Neural-network predictions for known or invented materials

crystal  functional  specific mass [g/cm^3]
a-GeSiSbTe (atomic ratio Ge:Si:Sb:Te = 10:8:36:46)  an ML model of a learned potential  5.54
a-Si24.3Sc6Al4.9O64.9  an ML model of a learned potential  2.45